Neural-network predictions for known or invented materials

HfGa<sub>3</sub> on top of CdSe (0001) was studied in ML-r²SCAN, where its interface energy E<sub>int</sub> equals 0.43 J m⁻².

BCoIrO6 (P42nm) was studied in ML-r2SCAN+U, where its CBM effective mass equals 1.84 m₀.

Within ML-r²SCAN, Ti on top of InP (100) is found to have an interface energy E<sub>int</sub> of -1.69 J m⁻².

amorphous SiO<sub>2</sub>/HfO<sub>2</sub> with a mixed-oxide dipole layer (75% Gd, 25% Ho) was studied in ML-r²SCAN (remark: a learned potential made the glass; this method failed a lab check; the HfO2 is largely crystalline), where its V<sub>th</sub> shift equals -0.419 V.

Sc4Bi3Se (R-3m) was studied in ML-r²SCAN, where its G equals 39.4 GPa.

amorphous Al<sub>27.7</sub>Zr<sub>11.9</sub>O<sub>50.8</sub>N<sub>9.7</sub> was studied in ML-r²SCAN (remark: a learned potential made the glass), where its zero-frequency dielectric constant equals 13.7.

Within ML-r²SCAN, Pt3Ru on amorphous HfO2 (remark: a learned potential made the glass) is found to have a work of adhesion W<sub>ad</sub> for rigid separation of 1.64 J m⁻².

Within ML-r²SCAN, V<sub>3</sub>Co<sub>2</sub>Si (Fd-3m, no. 227) is found to have a B<sub>0</sub> of 213 GPa.

Within ML-r2SCAN with HSE06's shift, amorphous germanium-silicon-arsenic-sulfur (20 at.% Ge, 17 at.% Si, 21 at.% As and 42 at.% S) (remark: a learned potential made the glass; this method failed a lab check) is found to have a predicted Tauc gap energy E<sub>T</sub> of 1.39 eV.

Within ML-r²SCAN, a neutral hafnium vacancy in Hf<sub>8</sub>Rh<sub>3</sub>Ag (P4/mmm, no. 123) (Hf-rich growth conditions) is found to have a formation enthalpy of 2.72 eV.

Within ML-DD-r2SCANH with spin-orbit coupling, ScAlN<sub>2</sub> (P3m1, no. 156) is found to have a predicted band gap E<sub>g</sub> of 4.28 eV.

Pb (001)/shcherbinaite-structured V<sub>2</sub>O<sub>5</sub> (001) was studied in ML-r2SCAN+rVV10 with HSE06 band edges, where its Schottky barrier height for electrons equals 0.53 eV.

Within ML-RPBE, the VNi (1 1 0) surface (Pm-3m, no. 221) is found to have an E<sub>ads</sub>(C) from RPBE of 0.95 eV.

Pd (111)/antifluorite-structured Na<sub>2</sub>O (111) was studied in ML-r2SCAN+rVV10 with HSE06 band edges, where its Schottky barrier height for electrons equals 2.62 eV.

an orthorhombic InGaN<sub>2</sub> (100) [wurtzite (11-20)]/orthorhombic GdAlO<sub>3</sub> (100) junction was studied in ML-r2SCAN+rVV10 (remark: this method failed a lab check), where its work of separation (WoS) equals 2.00 J m⁻².

Se on Sn's site in KSnPSe4 (P21/c) (in the growth that favours it most) was studied in ML-r2SCAN with HSE06 band edges (remark: further charges may be stable), where its formation energy ΔE<sub>f</sub> with the Fermi level at the center of the bandgap equals 0.73 eV.